Provenance: each value below was estimated by a machine-learned model emulating the named method, and none was calculated or measured. Some random noise has been added.

Note that the ML-HSE06 interstitial detachment energy (cost of moving the added interstitial far from the cluster, all species neutral) for the defect in Ge (Fd-3m) made by adding Li at an interstitial site to a vacancy with three Ga on neighbouring lattice sites is 1.06 eV.
System: one Pd atom in an interstitial position with Nb on a host lattice site as its nearest neighbour in silicon; functional: ML-HSE06; pair binding energy (energy of the isolated neutral defects minus that of the neutral pair): about 1.6 eV.
The short answer is that the ML-HSE06 neutral-pair binding energy (positive when the pair is more stable than its separate neutral parts) for the nearest-neighbour configuration of an extra Mn atom on the monolayer and substitutional P on the Se site in monolayer WSe2 is 2.1 eV.
The predicted relaxed work of separation (impurity left on the energetically preferred surface) for Cr(110) on rhombohedral oxyfluoride-type YOF(0001) with Si at a dose of 1.1e15 cm^-2 where the two meet (remark: this method failed a lab check: a work of adhesion's change between two substrates), using ML-r2SCAN+rVV10, is 0.53 J/m2.
In the case of interstitial Cl at the interface of Sc2Pt on Si(111) (remark: an idealized interface), the segregation energy (final minus initial energy as the dopant leaves the semiconductor interior for the best interface site) from ML-r2SCAN is -4.1 eV.
In this work, the interfacial segregation energy (energy at the preferred interface site, taking the semiconductor interior as zero) for the F_i defect at the boundary between Si(111) and a film of Os (remark: an idealized interface) at the ML-r2SCAN level is -0.1 eV.
The ML-HSE06 total binding energy for a cluster of one Te and two Al substituted next to a vacancy in silicon (remark: all defects neutral) is 5.4 eV.
Next is a single Sc interstitial at an interface site in the Sr (fcc)/Ge(111) stack (remark: an idealized interface), where ML-r2SCAN puts the segregation energy (energy change on moving the dopant from inside the semiconductor to its most stable interface site) at about -1.3 eV.
The neutral complex binding energy obtained with ML-HSE06 for AlN with Ag on the Al sublattice sitting right next to Ba on the Al sublattice is about 0.5 eV.
What does ML-HSE06 give for the total binding energy (fully separated minus clustered, neutral charge states throughout) of a vacant site bordered by one As and two Be in substitutional positions in Ge (Fd-3m)? 2.8 eV.
Question: For Ge (Fd-3m) containing an extra N atom between lattice sites attached to a vacant site bordered by two C in substitutional positions, what is the incremental binding energy (separate cluster and interstitial minus the combined complex, all neutral) in ML-HSE06? Answer: 3.6 eV.
Our ML-HSE06 estimate of the pair stabilization energy (energy saved by combining two neutral defects into a neutral complex) for Cu substituting for Si with a vacancy left by a missing Si atom as its nearest neighbour in SiGe, ordered as zinc blende (the real alloy is random) is 0.9 eV.
For the Ag(001)/Ti-ended Ti2SC(0001) (211 MAX structure) interface with 2/3 ML of H (remark: not checked against measurements), we find the ML-r2SCAN relaxed adhesion energy (work per area to split the interface, minimized over which surface keeps the impurity) to be 1.7 J/m2.
With exchange and correlation described by ML-r2SCAN, the relaxed work of separation for a film of Cu(111) on MnP-type NiSi(011) with C at an areal density of 9.8 nm^-2 at the interface (remark: not checked against measurements) is 1.8 J/m2.
Within ML-HSE06, the complex binding energy (sum of the two neutral formation energies minus that of the neutral pair) for rutile TiO2 containing Pt substituting for Ti and a single Li atom replacing Ti as nearest neighbours comes to about 0.7 eV.
The interstitial-to-cluster binding energy for Ge (Fd-3m) containing interstitial Ru attached to a vacant site bordered by three Bi in substitutional positions (remark: all defects neutral), according to ML-HSE06, is 1.52 eV.
